| formula | functional | remark | result |
|---|---|---|---|
| V₃Sn/gallium nitride (0001) interface | ML-DFT-r2SCAN | - | interfacial energy γ 0.8 J m⁻² |
| I41md TaP(001) on R-3m KYS2(0001) | ML-r2SCAN+rVV10 | this method failed a lab check | separation work 0.3 J m⁻² |